{"compound": "SrPd2Pb", "space_group": "Fm-3m", "method": "ML-DFT-r2SCAN", "absorption cross section per unit volume of a small sphere in water from 400 to 700 nm [μm²/μm³]": 29}
{"compound": "La4Ti12Al2Ga5Pd12", "space_group": "No. 2", "method": "ML-DFT-r2SCAN", "absorption cross section per unit volume of a small sphere in water from 400 to 700 nm [μm²/μm³]": 16}
{"compound": "LaPt2SnAs", "space_group": "No. 129", "method": "ML-DFT-r2SCAN", "absorption cross section per unit volume of a small sphere in water from 400 to 700 nm [μm²/μm³]": 17}
{"compound": "Hf2RhIrBi2", "space_group": "Pmc21", "method": "ML-DFT-r2SCAN", "absorption cross section per unit volume of a small sphere in water from 400 to 700 nm [μm²/μm³]": 9}
{"compound": "MoPd4", "space_group": "No. 87", "method": "ML-DFT-r2SCAN", "absorption cross section per unit volume of a small sphere in water from 400 to 700 nm [μm²/μm³]": 7.2}
{"compound": "La16C2Se6I3N3", "space_group": "Cmc21", "method": "ML-DFT-r2SCAN", "absorption cross section per unit volume of a small sphere in water from 400 to 700 nm [μm²/μm³]": 20}
{"compound": "Zr2IrCu", "space_group": "No. 2", "method": "ML-DFT-r2SCAN", "absorption cross section per unit volume of a small sphere in water from 400 to 700 nm [μm²/μm³]": 15}
{"compound": "BaCoSb2", "space_group": "No. 59", "method": "ML-DFT-r2SCAN", "absorption cross section per unit volume of a small sphere in water from 400 to 700 nm [μm²/μm³]": 17}
{"compound": "La2PrTaV2In3", "space_group": "No. 8", "method": "ML-DFT-r2SCAN", "absorption cross section per unit volume of a small sphere in water from 400 to 700 nm [μm²/μm³]": 14}
{"compound": "V3W3O2", "space_group": "R32", "method": "ML-DFT-r2SCAN", "absorption cross section per unit volume of a small sphere in water from 400 to 700 nm [μm²/μm³]": 10}
{"compound": "La2RhSn3", "space_group": "Cm", "method": "ML-DFT-r2SCAN", "absorption cross section per unit volume of a small sphere in water from 400 to 700 nm [μm²/μm³]": 15}
{"compound": "MnPdSn2", "space_group": "Fm-3m", "method": "ML-DFT-r2SCAN", "absorption cross section per unit volume of a small sphere in water from 400 to 700 nm [μm²/μm³]": 15}
{"compound": "Si2Zn4GaSn", "space_group": "No. 44", "method": "ML-DFT-r2SCAN", "absorption cross section per unit volume of a small sphere in water from 400 to 700 nm [μm²/μm³]": 8.4}
{"compound": "Hf3Mo2Ir10Rh5", "space_group": "No. 65", "method": "ML-DFT-r2SCAN", "absorption cross section per unit volume of a small sphere in water from 400 to 700 nm [μm²/μm³]": 8.5}
{"compound": "TiGaCu2", "space_group": "No. 123", "method": "ML-DFT-r2SCAN", "absorption cross section per unit volume of a small sphere in water from 400 to 700 nm [μm²/μm³]": 15}
{"compound": "Au5InSb", "space_group": "No. 123", "method": "ML-DFT-r2SCAN", "absorption cross section per unit volume of a small sphere in water from 400 to 700 nm [μm²/μm³]": 18}